formula  space group  method  formation enthalpy [eV atom⁻¹]
orthorhombic Y₂NiAlSi  Imm2  ML-DFT-r2SCAN  -0.68